Ag2PtZn4 (Cmmm, no. 65) by ML-r2SCAN → elastic stiffness constant C44 41.6 GPa
Sc12Ni6Se (Im-3, no. 204) by ML-r2SCAN → light transmittance τv of a 10 nm layer 24.7 %